Q: What does ML-r2SCAN+rVV10 with HSE06 band edges give for the 1L-GeSe/Pt3Sn(111) interface (remark: this method failed a lab check)?
A: The E_c − E_F at the interface is 1.09 eV.

Task: estimate the ML-r2SCAN+rVV10 with HSE06 band edges result for monolayer HfSe2 on NbS2 (remark: this method failed a lab check).
Answer: E_c − E_F at the interface 1.19 eV

Q: What does ML-r2SCAN+rVV10 with HSE06 band edges give for the 1L-α-In2Se3 (octahedral In down)/NbS2 interface (remark: this method failed a lab check)?
A: The E_c − E_F at the interface is 0.71 eV.

Q: What does ML-r2SCAN+rVV10 with HSE06 band edges give for the 1L-MoSe2/Cu3Au(111) interface (remark: this method failed a lab check)?
A: The E_c − E_F at the interface is 0.63 eV.

Task: estimate the ML-r2SCAN+rVV10 with HSE06 band edges result for the 1L-MoTe2/Ag(100) interface (remark: this method failed a lab check).
Answer: E_c − E_F at the interface 0.47 eV

Task: estimate the ML-r2SCAN+rVV10 with HSE06 band edges result for monolayer MoS2 on Mg(0001) (remark: this method failed a lab check).
Answer: E_c − E_F at the interface 0.39 eV

Q: What does ML-r2SCAN+rVV10 with HSE06 band edges give for the 1L-PtSe2/Re(10-10) interface (remark: this method failed a lab check)?
A: The E_c − E_F at the interface is 1.52 eV.

Task: estimate the ML-r2SCAN+rVV10 with HSE06 band edges result for monolayer BiOCl on WSi2(110) (remark: this method failed a lab check).
Answer: E_c − E_F at the interface -0.42 eV